Predictions of a model fitted to DFT for real and hypothetical materials (not calculations):

- Al(001)/tugarinovite-type MoO₂(010) interface: ML-r²SCAN+rVV10 (remark: this method failed a lab check) separation work 2.43 J/m^2